Predictions of a model fitted to DFT for materials that may not exist (not first-principles results).

| Formula | Symmetry | System | Method | Remark | Result |
|---|---|---|---|---|---|
| Ba2SrC3N6 | P1 | - | ML-r2SCAN | - | incompressibility 54 GPa |
| Mo(110) on CoSi(110) (FeSi structure) | - | - | ML-r²SCAN+rVV10 | this method failed a lab check | reversible work per unit area to separate the interface into two free surfaces 4.27 J m⁻² |
| In0.5Al0.5As0.875P0.125–In0.3125Al0.375Ga0.3125As heterointerface (substrate: In0.5625Ga0.4375P(001)) | - | - | ML-HSE06+SOC | this method failed a lab check | band offset VBM(first layer) − VBM(second layer) -0.09 eV |
| antimonene monolayer in contact with Tl(10-10) | - | - | ML-r²SCAN+rVV10 with HSE06 band edges | this method failed a lab check | n-type Schottky barrier 0.58 eV |
| ZnPd14Rh | Fm-3m | - | ML-r2SCAN | - | electron-phonon resistivity at 300 K 14.4 μΩ cm |
| La2Cu2CoO2S2 | I4/mmm | (001)-oriented surface, from the bulk band edges | ML-r2SCAN | - | ionization potential 5.08 eV |
| β-(Al0.75In0.25)2O3–β-Al0.5In0.25Ga1.25O3 heterointerface (substrate: β-Al0.75Ga1.25O3(001)) | - | - | an ML model of a dielectric-dependent hybrid+SOC | this method failed a lab check | band offset VBM(first layer) − VBM(second layer) -0.29 eV |
| In0.3125Al0.6875As0.6875Sb0.3125/InP on In0.625Ga0.375As(001) | - | - | ML-HSE06+SOC | this method failed a lab check | band offset VBM(first layer) − VBM(second layer) 0.47 eV |
| a-SiYON (31.4 at.% Si, 9.4 at.% Y, 23.7 at.% O and 35.5 at.% N) | - | - | ML-r²SCAN+rVV10 | a learned potential made the glass | Young's modulus (Y) 155 GPa |
| La0.5Y0.5ScO3/Y0.5Bi0.5ScO3 on NaTaO3(001) | - | - | an ML model of a dielectric-dependent hybrid+SOC | this method failed a lab check | band offset VBM(first layer) − VBM(second layer) -0.99 eV |
| RhVS3 | P2/m | (001)-oriented surface | an ML model of the study of adsorption in HSE06 (starting from r²SCAN's structures) | - | energy of hydrogen adsorption with the Heyd–Scuseria–Ernzerhof (HSE06) functional -0.27 eV |
| Be12V2Se15 | P3m1 | - | ML-r2SCAN | - | modulus of rigidity 48.3 GPa |
| NO(OH)2 | C2/c | - | ML-r²SCAN+U+rVV10 | - | effective mass of holes 9.8 m_0 |
| KNbO3–K0.5Ag0.5TaO3 heterointerface (substrate: Ba0.5Sr0.5TiO3(001)) | - | - | an ML model of a dielectric-dependent hybrid+SOC | this method failed a lab check | band offset CBM(second layer) − CBM(first layer) 0.77 eV |
| MnZr2GeO6 | R3 | - | ML-r²SCAN+U | - | estimated energy gap 2.82 eV |
| monoclinic SrAl2O4 | - | substitutional Ba impurity at the Sr site, at the chemical potential limit most favorable to the defect | ML-r²SCAN with HSE06 band edges | further charges may be stable | midgap formation energy 0.27 eV |
| YVO4 | I41/amd | (100)-oriented surface, from the bulk band edges | ML-r2SCAN | - | ionization potential 7.99 eV |
| C5H11CuNO7S | P21 | - | ML-HSE06 | - | estimated energy gap 4.01 eV |
| MoSi2N4 monolayer in contact with Sn(100) | - | - | ML-r²SCAN+rVV10 | - | unrelaxed separation energy per unit area 0.32 J m⁻² |
| HfSe2 monolayer in contact with TaSe2 | - | - | ML-r²SCAN+rVV10 with HSE06 band edges | this method failed a lab check | n-type Schottky barrier 0.77 eV |
| PtN2 | Pa-3 | H interstitial | ML-HSE06 | further charges may be stable | (0/+) CTL above the VBM 1.36 eV |
| Mg3TeO6 | Pna21 | - | ML-HSE06 | - | estimated energy gap 5.03 eV |
| SbTe2 | P-3m1 | - | ML-LDA | - | incompressibility 42.0 GPa |
| Na4Mg2NiB12H18 | P-1 | - | ML-r2SCAN | - | incompressibility 26.1 GPa |
| MgO2H2(0001) [P-3m1]/Ag3PSe4(010) [Pmn21] | - | - | ML-r²SCAN+rVV10 with HSE06 band edges | - | band offset VBM(film) − VBM(substrate) -0.06 eV |
| Sc2Sn2O5Se2 | I4/mmm | - | ML-r2SCAN | - | incompressibility 108 GPa |
| SnS monolayer in contact with NiTe2 | - | - | ML-r²SCAN+rVV10 | - | unrelaxed separation energy per unit area 0.40 J m⁻² |
| amorphous Al52La30Fe18 oxide | - | - | ML-r²SCAN+rVV10 | a learned potential made the glass | formation energy -3.25 eV per atom |
| PbZr0.25Ti0.75O3–K0.5Na0.5Ta0.75Nb0.25O3 heterointerface (substrate: Sr0.5Ca0.5HfO3(001)) | - | - | an ML model of a dielectric-dependent hybrid+SOC | this method failed a lab check | band offset VBM(first layer) − VBM(second layer) 0.87 eV |
| amorphous As32Te55Se13 | - | - | ML-r²SCAN with HSE06's shift | a learned potential made the glass; this method failed a lab check | estimated optical band gap Eg from the Tauc plot 0.74 eV |
| Y4Ge2Bi2S4O9 | C2/m | substitutional Te impurity at the Bi site | ML-r²SCAN with HSE06 band edges | further charges may be stable | (0/+) CTL above the VBM 1.81 eV |
| Zn14AgCu | P4/mmm | - | ML-r2SCAN | - | plasma frequency ωp 8.90 eV |